Machine-learning estimates for real and hypothetical materials (not calculations)

When In0.125Al0.4375Ga0.4375N/In0.125Ga0.875N on Al0.35Ga0.65N(0001) is calculated with ML-HSE06 + spin-orbit coupling (remark: this method failed a lab check), the valence band offset (first layer relative to the second layer) is -0.31 eV. We ran ML-HSE06 hybrid DFT on ordered Ta0.75Nb0.25SCl3 (P63mc, no. 186) and found that its optical permittivity ε_opt is 3.97. When LiTl2Ba(BO3)3 (P-1, no. 2) is calculated with ML-r2SCAN meta-GGA, the electronic part of the relative permittivity at the r²SCAN level is 3.80. When Zn2V2O7(021) on Ca2Si(011), fit 3 is calculated with ML-r²SCAN+rVV10 with HSE06 band edges, the valence band offset (film relative to the substrate) is -3.13 eV. When a neutral missing zinc atom (v_Zn) in Si2PtZn3 (Fmmm, no. 69) (Zn-rich growth conditions) is calculated with ML-r2SCAN meta-GGA, the ΔE_f is 0.44 eV. We ran ML-r²SCAN+rVV10 on the (10-10) surface of Ni2InTe (P63/mmc) and found that its E_vac − E_F is 4.48 eV. We ran ML-RPBE on the (110) surface of Ti3Ni5 (P4/mmm, no. 123) and found that its adsorption energy of atomic hydrogen at the GGA-RPBE level is -0.69 eV. When Ni3Ru on amorphous HfSiO4 is calculated with ML-r2SCAN meta-GGA (remark: a learned potential made the glass; this method failed a lab check), the EWF is 4.56 eV. When TiN(001) on TiO2-ended SrTiO3(001) (cubic perovskite structure) is calculated with ML-r²SCAN+rVV10 (remark: this method failed a lab check), the ideal work of separation (W_sep) is 1.65 J/m². We ran ML-r2SCAN meta-GGA on Zn in Ta at 700 K and found that its segregation free energy at grain boundaries (ΔF_seg) is -0.81 eV. When Tm4Ni3Ag (Pmm2, no. 25) is calculated with ML-r2SCAN meta-GGA, the incompressibility is 85 GPa. We ran ML-r²SCAN+rVV10 on a cubic ZnS(100)/RbCl(100) stack (remark: this method failed a lab check) and found that its separation work is 0.42 J/m². We ran ML-r2SCAN meta-GGA on Gd4In3RhO12 (Imma, no. 74) and found that its average electron effective mass is 0.49 m0. When antimony at the sulfur position (Sb_S) in MgS (Fm-3m, no. 225) is calculated with ML-r²SCAN with HSE06 band edges (remark: further charges may be stable), the acceptor ionization energy (0/−) is 1.79 eV. We ran ML-r2SCAN meta-GGA on the (001) surface of CsZr3Ru2Sn (P4/nmm, no. 129) and found that its E_vac − E_F is 1.65 eV. We ran ML-r2SCAN meta-GGA on iron-cobalt-boron amorphous alloy (41 at.% Fe, 23 at.% Co and 36 at.% B) (remark: a learned potential made the glass; the modulus is about 15% above a fully relaxed glass's) and found that its Young's modulus is 216 GPa. We ran ML-r²SCAN+rVV10 on KBa4As3O (I4/mcm) and found that its predicted energy gap is 1.31 eV. We ran ML-r2SCAN meta-GGA on the (001) surface of Mg12Mn11Ga10Cu (I4/mmm) and found that its γ_surf is 0.77 J/m². We ran ML-r²SCAN+rVV10 with HSE06 band edges on P4/mmm CoPt(100) on I41/a BaWO4(001) (remark: this method failed a lab check) and found that its n-SBH is 1.72 eV. When La3Au2 (R-3) is calculated with ML-r²SCAN+rVV10, the G-modulus is 10.7 GPa. When Ba3In2O4S2 (I4/mmm) (temperature: 300) is calculated with ML-r2SCAN meta-GGA, the isotropic average of the lattice thermal conductivity tensor at 300 K without isotopic disorder (phonon Boltzmann equation, r2SCAN meta-GGA) is 2.11 W/m·K. We ran ML-r2SCAN meta-GGA on Sc2InN3 (C2/m, no. 12) (remark: without LO-TO splitting) and found that its maximum zone-center phonon frequency (no LO-TO splitting) is 610 1/cm. When I41/amd Sn(100) on Fm-3m MgO(100), fit 2 is calculated with ML-r²SCAN+rVV10 (remark: this method failed a lab check), the separation work is 0.44 J/m². When La2Si3O9 (P63/m, no. 176) is calculated with ML-r2SCAN meta-GGA, the total (electronic + ionic) dielectric constant is 9.2.